Estimated by a model fitted to DFT

ML-predicted r2SCAN gives Cd migration by the vacancy mechanism in SiC (P63mc) (4H, on C's site, paired with a vacancy of C, charge -4) a migration energy of 4.2 eV.